Predictions of a model fitted to DFT for materials that may not exist (not first-principles results):

With ML-r2SCAN meta-GGA, we obtain for orthorhombic HfCuBa₂S₅ (Cmc2₁) a ħω_p of 1.43 eV. With ML-r2SCAN meta-GGA, we obtain for orthorhombic InGaPd₄ (Pnma) a ħω_p of 4.94 eV. Calculations on tetragonal SnFe₃Pt₄Ca₂ (P4̄m2) with ML-r2SCAN meta-GGA yield a ħω_p of 3.03 eV. Calculations on orthorhombic Sr₅InLa₂ (Cmmm) with ML-r²SCAN+rVV10 yield a ħω_p of 1.68 eV. With ML-r2SCAN meta-GGA, we obtain for rhombohedral Al₃Pd₄Ca (R3̄m) a ħω_p of 5.85 eV. Calculations on rhombohedral PuU₂Cs₂Te₆ (R3̄m) with ML-r²SCAN+rVV10 yield a ħω_p of 0.55 eV. Calculations on trigonal Zn₄IrC₃ (P3̄) with ML-r2SCAN meta-GGA yield a ħω_p of 3.86 eV. With ML-r2SCAN meta-GGA, we obtain for orthorhombic Zn₂RuCa₂P₃ (Pnnn) a ħω_p of 2.28 eV. With ML-r2SCAN meta-GGA, we obtain for hexagonal Sn₂Mg₃Rh₂ (P6₃/mmc) a ħω_p of 4.94 eV. Calculations on Mg3AlNi12 (P21/m) with ML-r2SCAN meta-GGA yield a ħω_p of 3.85 eV. Calculations on hexagonal Sn₂Ir₃Ba (P6/mmm) with ML-r2SCAN meta-GGA yield a ħω_p of 4.81 eV. With ML-r2SCAN meta-GGA, we obtain for monoclinic Ir₃Ge₄ (C2/m) a ħω_p of 4.17 eV.